Machine-learning estimates, not calculations

| Formula | Method | Remark | Work of separation [J/m^2] |
|---|---|---|---|
| L12 ThRh<sub>3</sub>(100) on a cubic LuMg(100) substrate | ML-r2SCAN+rVV10 | - | 4.89 |
| R-3m KLaTe2(0001) on R-3c TeO3(01-12) | ML-r2SCAN+rVV10 | - | 0.88 |
| P63/mmc Ti2GaN(0001) on P63/mmc Ti(10-10) | ML-r2SCAN+rVV10 | - | 4.46 |
| orthorhombic Cu<sub>2</sub>SnTe<sub>3</sub>(010) on a hexagonal K<sub>3</sub>Bi(0001) substrate | ML-r2SCAN+rVV10 | this method failed a lab check: work of separation | 0.84 |
| Pt(001) on SiO<sub>2</sub>(001) (α-cristobalite type) | ML-r2SCAN+rVV10 | this method failed a lab check: a work of adhesion's change between two substrates | 1.85 |
| rhombohedral MoB<sub>2</sub>(01-12) on an orthorhombic TlAgTe(101) substrate | ML-r2SCAN+rVV10 | this method failed a lab check: work of separation | 1.39 |
| cubic Ca(110) on a cubic CeO<sub>2</sub>(111) substrate | ML-r2SCAN+rVV10 | this method failed a lab check: work of separation | 1.89 |
| Cd(0001) on β-NaFeO2-structured LiGaO<sub>2</sub>(100) | ML-r2SCAN+rVV10 | this method failed a lab check: a work of adhesion's change between two substrates | 1.12 |
| δ-UO<sub>3</sub>(100) on a tetragonal Cu<sub>2</sub>ZnSnSe<sub>4</sub>(100) substrate | ML-r2SCAN+rVV10 | - | 0.7 |
| hexagonal Hf<sub>5</sub>Al<sub>3</sub>N(0001) on a rhombohedral Sr<sub>2</sub>NI(0001) substrate | ML-r2SCAN+rVV10 | this method failed a lab check: work of separation | 0.61 |
| fcc Cu(111) on a rhombohedral CaCO<sub>3</sub>(0001) substrate | ML-r2SCAN+rVV10 | this method failed a lab check: work of separation | 0.61 |
| CsCl-type NdZn(110) on a trigonal GeO<sub>2</sub>(10-11) substrate | ML-r2SCAN+rVV10 | this method failed a lab check: work of separation | 2.66 |
| Pm-3m PrMg(110) on I4/mcm CoSn2(100) | ML-r2SCAN+rVV10 | - | 2.06 |
| Pb(001) on HfO2(001) (tetragonal zirconia structure) | ML-r2SCAN+rVV10 | this method failed a lab check: a work of adhesion's change between two substrates | 0.46 |
| fluorite-type NiSi<sub>2</sub>(110) on a cubic Ir(111) substrate | ML-r2SCAN+rVV10 | - | 4.38 |
| P6/mmm NdGa2(0001) on Fm-3m YH2(111) | ML-r2SCAN+rVV10 | - | 1.61 |
| C15 ScNi<sub>2</sub>(110) on a fcc Pd(110) substrate | ML-r2SCAN+rVV10 | - | 4.98 |
| Pnma LaScO3(100) on Fddd Ag2SO4(011) | ML-r2SCAN+rVV10 | - | 1.42 |
| P42/nmc Nb4O5(100) on Pm-3n Mo3Si(100) | ML-r2SCAN+rVV10 | - | 4.39 |
| tetragonal Nb<sub>5</sub>Te<sub>4</sub>(110) on a bcc V(110) substrate | ML-r2SCAN+rVV10 | - | 2.37 |
| CsCl-type NdCd(110) on a cubic HfC(100) substrate | ML-r2SCAN+rVV10 | - | 2 |
| orthorhombic Rh<sub>2</sub>O<sub>3</sub>(001) on a cubic CdSe(110) substrate | ML-r2SCAN+rVV10 | - | 1.07 |
| β-YSF(10-10) on a cubic KTaO<sub>3</sub>(110) substrate | ML-r2SCAN+rVV10 | - | 1.22 |
| cubic LaPt<sub>2</sub>(111) on a trigonal SrZn<sub>2</sub>As<sub>2</sub>(0001) substrate | ML-r2SCAN+rVV10 | this method failed a lab check: work of separation | 2.02 |
| hexagonal Tb(10-10) on a tetragonal SrMoO<sub>4</sub>(001) substrate | ML-r2SCAN+rVV10 | this method failed a lab check: work of separation | 2.06 |
| fcc Pb(111) on a tetragonal Dy<sub>2</sub>O<sub>2</sub>Te(101) substrate | ML-r2SCAN+rVV10 | this method failed a lab check: work of separation | 0.65 |
| cubic TmMg(100) on a TiSi<sub>2</sub>(010) [Cmcm] substrate | ML-r2SCAN+rVV10 | - | 3.27 |
| tetragonal Cs<sub>2</sub>HgO<sub>2</sub>(110) on a cubic Li<sub>2</sub>Te(111) substrate | ML-r2SCAN+rVV10 | - | 0.67 |
| hexagonal ZnO(11-20) on a trigonal BaZnO<sub>2</sub>(0001) substrate | ML-r2SCAN+rVV10 | - | 1.31 |
| tetragonal Hf<sub>5</sub>Te<sub>4</sub>(110) on a rhombohedral LaCuO<sub>3</sub>(01-12) substrate | ML-r2SCAN+rVV10 | - | 4.88 |
| orthorhombic GeS(001) on a post-perovskite CaPtO<sub>3</sub>(110) substrate | ML-r2SCAN+rVV10 | - | 1.79 |
| D03 LaMg<sub>3</sub>(110) on a hexagonal Mg(10-10) substrate | ML-r2SCAN+rVV10 | - | 1.5 |